Ti6TaBi (Amm2) by ML-r2SCAN meta-GGA → unscreened plasma frequency 1.8 eV
ScRh5Zn4 (P4/mmm) by ML-r2SCAN meta-GGA → unscreened plasma frequency 5.6 eV
LaIrGeSi (Cmcm) by ML-r2SCAN meta-GGA → unscreened plasma frequency 4.4 eV
Ta6FeAl (Pm-3) by ML-r2SCAN meta-GGA → unscreened plasma frequency 3.0 eV